Estimates, from a fitted model

Columns: ML-estimated formation enthalpy per atom [eV/atom]; ML-estimated characteristic Debye temperature [K]
Ho0.62Zr0.38 -0.11 200
In2Pd (space group I4/mmm) -0.48 220
SrCl2Na12O6 -1.74 390
Cs2TaBr6 -1.65 100
La3CuS5 -2.10 300
Ge0.15Zr0.85N0.935 -1.69 550
Bi2CaLaNi5P3 -0.70 280
Rb2LiEuCl6 -2.34 190
ScO -3.18 670
copper(II) iodide (CuI2) -0.23 130
trigonal dititanium oxide (Ti2O) (space group P-3m1) -1.97 630
K6SrCr7O25 -1.99 260
Cs3Rb2Mg3SnI15 -1.29 110
Mo1.87Pt2.13 -0.31 400
Ca3S4 -2.02 370
La8NiRh3 -0.49 160
platinum(II) bromide (PtBr2) -0.32 120
TmTlOF2 -3.16 230
Pt2SiO6 -1.37 460
TlAg3Ge (space group Pna21) 0.05 160
BiO0.6S0.4Cl -1.10 180
Sn2I3Br -0.58 120
LaZr2 -0.05 190
Mn3Ga2(SiO4)3 -2.65 630
Zr3C4 -0.77 670
NMg2 -0.71 570
Sc(CoGe)6 -0.36 490
ErFO -4.23 400
RbBrF4 -1.68 170
GeCd2S4 -0.67 240
Ba2O (space group R-3m) -1.90 120
Zn2S3O8 -1.50 330